Surrogate-model predictions for real and hypothetical materials (not calculations):

| Crystal | Method | Volumetric mass density [g/cm³] |
|---|---|---|
| amorphous Sb73Al27 oxynitride with 29% N | an ML model of a learned potential | 4.81 |
| a-Y–Si–Sc–Ti–O (23.2 at.% Y, 7.6 at.% Si, 5.3 at.% Sc, 1.9 at.% Ti and 61.9 at.% O) | an ML model of a learned potential | 4.44 |
| a-SiAsTeSe (atomic ratio Si:As:Te:Se = 13:22:45:20) | an ML model of a learned potential | 4.60 |
| amorphous Ga42As19S16Se23 | an ML model of a learned potential | 4.34 |